Estimates, from a fitted model

# ML-estimated band gap E_g [eV]; ML-estimated θ_D [K]
Cs2SiB3IO11: 4.1 347
K6Ta1.13Nb2.87S25: 2.0 213
RbLuCdTe3: 1.8 140
K2ZnSi3Te8: 1.7 152
K8Te4I2O23: 3.3 341
AlN0.96Sb0.04: 4.7 873
PdHg3(TeCl3)2: 2.2 131
Ca2Ge2PNO7: 5.1 444
Eu0.06Zn0.94Se: 2.6 258
Cu2Si0.4Sn0.6HgS4: 1.3 253
AgBS2: 3.4 275
Rb2Mo3S3O16: 3.0 271
SrMg2As2: 1.7 346
TlCrTe2: 0.08 160
PbTe0.98I0.02: 0.32 168
SiBi3B3Se2O15: 3.9 343
Be0.3Cd0.7S: 3.1 276
Cu2GePRb3Se7: 1.6 174
RbSm2AsS7: 2.4 234
Zn2GaAgS1.2Se2.8: 2.2 253
Ba3Bi2V4S16: 1.5 210
In0.9Ga0.1Sb0.1P0.9: 1.2 294
Ag3CuNb2Se12: 1.1 195
Na2HgGe2S6: 2.7 203
La0.7V1.3O2.28I0.66: 1.1 321
YP2BiO8: 4.5 414
AgGa5Te8: 1.1 196
NaLaSiSe3.2S0.8 (P21/c, #14): 3.0 215
CsRb0.009Tl0.891Br3 (Fm-3m): 2.0 111
Bi2Te2.7S0.3: 0.22 163
La1.47Ti0.53O2.28N0.66: 2.1 405
InGaTe3: 1.1 174